Estimates, from a fitted model

Columns: ML-estimated C12 [GPa]; ML-estimated linear coefficient of thermal expansion [ppm/K]; ML-estimated volume per atom [Å³]; ML-estimated shear modulus [GPa]; ML-estimated thermal conductivity λ [W/(m K)]
HfMgO3 (R-3c, No. 167) = 130, 7.3, 11.16, 101, 7.1
Mn5Ga2Si3Mo2O20 = 77, 7.2, 12.03, 43.4, 1.9
Mn0.1Os0.9 = 200, 6.2, 13.92, 249, 56
Mo0.1Pd0.9 = 140, 11.5, 14.65, 63, 26
Au0.94Mn0.06 = 140, 15.8, 16.93, 30.2, 90
Al1.87Fe0.13O3 = 170, 6.5, 9.17, 123, 13
Lu0.25Yb0.75 = 16, 21.9, 38.3, 11.9, 1.5
Cu(HS)2 = 29, 18.2, 14.13, 14.6, 3.5